Neither calculated nor measured, every value below is a machine-learned model's estimate of what the named method would find. Some random noise has been added.

Within surrogate HSE06, the binding energy of the complex (energy cost of separating the pair) for neutral defects for Cd on Ge's site next to interstitial F in diamond-cubic Ge (Fd-3m) comes to about 0.8 eV.
The surrogate HSE06 number for the binding energy Eb for neutral pair from neutral constituents (positive = bound) of F on Si's site next to Sc on Si's site in diamond cubic Si (Fd-3m) is about 3.8 eV.
We consider the Ag–Ti complex (Ag_Ge–Ti_Ge) in Ge, for which the surrogate HSE06 complex binding energy for neutral defects (positive if bound) is about 0.6 eV.
The surrogate HSE06 value of the pairing energy (isolated defects minus complex) for neutral defects for the (Bi_Si–H_Ge) defect complex in zinc-blende Si0.5Ge0.5 (an ordered alloy) is about 2.3 eV.
Based on surrogate HSE06, the neutral-interstitial binding energy for the complex formed when the Ta interstitial joins a complex of one vacancy and two Se on adjoining lattice sites in diamond cubic Si (Fd-3m) is estimated at 1.7 eV.
Property: binding energy of the complex (neutral defects, positive means attraction); system: O on Ge's site next to Zr on Ge's site in zinc-blende SiGe (F-43m, an ordered alloy); surrogate HSE06 value: 1.4 eV.
Turning to a nearest-neighbor F_Si–B_i pair in zinc-blende SiGe (F-43m, chemically ordered alloy), the surrogate HSE06 binding energy (positive if they attract) (between neutral defects) amounts to 4.06 eV.
Within surrogate HSE06, the attachment energy (one extra neutral interstitial joining a neutral cluster, positive if bound) for a complex of one vacancy and three Te on adjoining lattice sites in diamond-cubic germanium after capturing interstitial vanadium comes to 1.43 eV.
Based on surrogate HSE06, the binding energy (positive if they attract) (between neutral defects) for silicon-site hydrogen next to silicon-site manganese in zinc blende GeSi (F4̄3m, alloy in an ordered configuration) is estimated at 1.1 eV.
[surrogate HSE06] The E$_{b}$ (positive = bound) for neutral defects for the Cu-Ni pair (Cu$_\text{i}$–Ni$_\text{Si}$) in diamond cubic Si (Fd-3m, no. 227) is 1.7 eV.
Using surrogate HSE06, we find that the binding energy of the complex for neutral defects (energy released on pairing) for C on Ge's site next to Ga on Ge's site in diamond-cubic Ge (Fd-3m) is 0.6 eV.
[surrogate HSE06] The binding energy E_b for neutral pair from neutral constituents (positive if bound) for a substitutional rhenium impurity at the silicon site next to a substitutional ruthenium impurity at the silicon site in zinc-blende SiGe (F-43m, No. 216, chemically ordered alloy) is 0.7 eV.
The surrogate HSE06 result for the binding energy (positive if they attract) (between neutral defects) of Fe<sub>Si</sub>–Co<sub>Ge</sub> in zinc-blende Si<sub>0.5</sub>Ge<sub>0.5</sub> (F-43m, chemically ordered alloy) is 0.2 eV.
In surrogate HSE06, the incremental interstitial binding energy associated with a cluster of two Al substituted next to a vacancy in diamond cubic Si (Fd-3m) with the Hf interstitial attached (remark: all defects neutral) is 2.53 eV.
Next is the complex formed when interstitial vanadium joins a monovacancy with four Si substituted in its first shell in α-Ge (remark: all defects neutral), where surrogate HSE06 puts the interstitial-to-cluster binding energy at 4.3 eV.
